Surrogate-model predictions

With ML-estimated r2SCAN+rVV10, we obtain for the Ga$_2$AsP (100) [zincblende (110)]/ilmenite-type calcium stannate (01$\bar{1}$2) interface an ideal work of separation of 1.24 J m⁻².
With ML-estimated r2SCAN+rVV10, we obtain for the SrHg (100)/PtSn (10$\bar{1}$0) interface an ideal work of separation of 1.75 J m⁻².
With ML-estimated r2SCAN+rVV10, we obtain for the aluminum arsenide (111)B/gadolinium tantalate (010) interface an ideal work of separation of 0.9 J m⁻².
With ML-estimated r2SCAN+rVV10, we obtain for rhodium (111) in contact with rock salt-structured barium oxide (001) (remark: this method failed a lab check: a work of adhesion's change between two substrates) an ideal work of separation of 1.13 J m⁻².
Calculations on the Cu$_3$Al (100)/Pt$_2$Te$_3$ (0001) interface with ML-estimated r2SCAN+rVV10 yield an ideal work of separation of 1.13 J m⁻².
Calculations on the SrZrN$_2$ (10$\bar{1}$4)/rubidium oxide (110) interface with ML-estimated r2SCAN+rVV10 yield an ideal work of separation of 0.7 J m⁻².
Calculations on Fm-3m CoSi2(110) on P6/mmm NbB2(10-11) with ML-estimated r2SCAN+rVV10 yield an ideal work of separation of 3.16 J m⁻².
With ML-estimated r2SCAN+rVV10, we obtain for the ZrNi$_3$ (0001)/cuprous oxide (111) interface (remark: this method failed a lab check: work of separation) an ideal work of separation of 2.67 J m⁻².
With ML-estimated r2SCAN+rVV10, we obtain for the tungsten mononitride (10$\bar{1}$0)/scandium monogermanide (001) interface an ideal work of separation of 1.65 J m⁻².
Calculations on the Rb$_2$CaH$_4$ (001)/ScAlN$_2$ (010) [wurtzite (10-10)] interface with ML-estimated r2SCAN+rVV10 yield an ideal work of separation of 0.7 J m⁻².
With ML-estimated r2SCAN+rVV10, we obtain for the trivanadium silicide (100)/Te$_2$SO$_7$ (110) interface (remark: this method failed a lab check: work of separation) an ideal work of separation of 2.37 J m⁻².
Calculations on the titanium trialuminide (101)/CaAgAs (0001) interface with ML-estimated r2SCAN+rVV10 (remark: this method failed a lab check: work of separation) yield an ideal work of separation of 1.39 J m⁻².
With ML-estimated r2SCAN+rVV10, we obtain for F-43m ZnSe(100) on Pna21 ZnSiN2(010) an ideal work of separation of 0.79 J m⁻².
Calculations on the CaGeN$_2$ (001)/potassium zinc fluoride (100) interface with ML-estimated r2SCAN+rVV10 yield an ideal work of separation of 1.88 J m⁻².
With ML-estimated r2SCAN+rVV10, we obtain for the ditungsten carbide (010)/Mo$_3$Te$_4$ (10$\bar{1}$1) interface an ideal work of separation of 2.36 J m⁻².
Calculations on Im-3m Cs(100) on P4/nmm LaOCl(001) with ML-estimated r2SCAN+rVV10 (remark: this method failed a lab check: work of separation) yield an ideal work of separation of 0.26 J m⁻².
Calculations on the iridium triarsenide (100)/lead tetrafluoride (001) interface with ML-estimated r2SCAN+rVV10 yield an ideal work of separation of 1.94 J m⁻².
With ML-estimated r2SCAN+rVV10, we obtain for the tetragonal zirconia (001)/Cu$_2$SiS$_3$ (010) interface an ideal work of separation of 0.78 J m⁻².
Calculations on the V$_3$B$_2$ (110)/neodymium oxyselenide (01$\bar{1}$1) interface with ML-estimated r2SCAN+rVV10 (remark: this method failed a lab check: work of separation) yield an ideal work of separation of 2.12 J m⁻².
Calculations on the potassium peroxide (110)/hexagonal boron nitride (0001) interface with ML-estimated r2SCAN+rVV10 yield an ideal work of separation of 0.28 J m⁻².
With ML-estimated r2SCAN+rVV10, we obtain for the CuMnAs (001)/strontium orthovanadate (01$\bar{1}$2) interface (remark: this method failed a lab check: work of separation) an ideal work of separation of 0.89 J m⁻².
With ML-estimated r2SCAN+rVV10, we obtain for Fd-3m NdPt2(110) on Pm-3m MgAg(110) an ideal work of separation of 2.44 J m⁻².
With ML-estimated r2SCAN+rVV10, we obtain for Im-3m Nb(100) on I4/mcm CsN3(100) (remark: this method failed a lab check: work of separation) an ideal work of separation of 1.18 J m⁻².
Calculations on Pnma Pt2Ge3(100) on P63/m LaBr3(10-10) with ML-estimated r2SCAN+rVV10 (remark: this method failed a lab check: work of separation) yield an ideal work of separation of 0.47 J m⁻².